Machine-learning estimates, not calculations

According to ML-estimated r2SCAN+rVV10, the Cu(111)/Na$_{2}$O(110) interface (remark: this method failed a lab check: a work of adhesion's change between two substrates) has a W$_{sep}$ of 1.1 J m⁻².
At the ML-estimated r2SCAN+rVV10 level, Pm-3m CoAl(110) on Fm-3m Pd(111) shows a W$_{sep}$ of 4.3 J m⁻².
According to ML-estimated r2SCAN+rVV10, Pd$_{3}$Sn(111)/CuAu$_{3}$(111) has a W$_{sep}$ of 2.77 J m⁻².
According to ML-estimated r2SCAN+rVV10, MgB$_{2}$(10$\bar{1}$0)/Ti$_{3}$AlC(111) has a W$_{sep}$ of 5.37 J m⁻².
At the ML-estimated r2SCAN+rVV10 level, TiSe(10$\bar{1}$0)/MgWO$_{4}$(010) (remark: this method failed a lab check: work of separation) shows a W$_{sep}$ of 0.45 J m⁻².
At the ML-estimated r2SCAN+rVV10 level, NbB(010)/Ba$_{2}$ZnBi$_{2}$(010) (remark: this method failed a lab check: work of separation) shows a W$_{sep}$ of 1.55 J m⁻².
According to ML-estimated r2SCAN+rVV10, Ni$_{3}$Se$_{2}$(01$\bar{1}$2)/Cu$_{2}$HgSiTe$_{4}$(001) (remark: this method failed a lab check: work of separation) has a W$_{sep}$ of 0.42 J m⁻².
According to ML-estimated r2SCAN+rVV10, HoTl(110)/Nb(100) has a W$_{sep}$ of 2.91 J m⁻².